Learned estimates of DFT results for possibly hypothetical materials (not calculations):

tetragonal ZnF₂(100)/tetragonal BaO₂(001); ML-r2SCAN+rVV10 with HSE06 band edges; valence band step from BaO₂ to ZnF₂: -4.4 eV
Al1 Ca3 F4 H10 Rb5 (#40); ML-r²SCAN; high-frequency dielectric constant: 2.7
a-B₁₄.₅Hf₁₂Ta₇.₉O₆₅.₆; ML-r2SCAN+rVV10 (remark: a learned potential made the glass); volumetric mass density: 6.2 g cm⁻³
Ta₂Co/AlN(0001) interface; ML-r2SCAN with HSE06 band edges (remark: this method failed a lab check); barrier height Φ_Bn: 2.7 eV
Cu6Mo2WSe12 (I-42m); ML-r2SCAN+rVV10 (remark: without LO-TO splitting); highest Γ-point phonon frequency: 347 1/cm
ordered HfGe₀.₅Si₀.₅ (#11); ML-r²SCAN; ρ(300 K): 22 μΩ cm
Ti(0001)/Ta-ended Ta₂N(101̄1) interface; ML-r2SCAN+rVV10 (remark: this method failed a lab check); work of separation (WoS): 4.7 J/m2
Pnma MoO3(100) on P3221 SiO2(10-11), fit 3; ML-r2SCAN+rVV10 with HSE06 band edges; valence band step from SiO₂ to MoO₃: 0.2 eV
lithium scandium indium selenide (Li₄Sc₃InSe₈) (#166); ML-r²SCAN; CBM effective mass: 0.4 mₑ
InPoSe (Cm), Se vacancy; ML-r2SCAN+rVV10 with HSE06 band edges (remark: further charges may be stable); charge-state transition level (-/0) referenced to the VBM: 0.9 eV
Pt (P63/mmc), dilute Ca solute; ML-r²SCAN; heat of solution ΔH_sol from the pure element: -2.2 eV
Mg3 Te5 Y1 (#25); ML-r²SCAN; predicted bandgap: 0.0 eV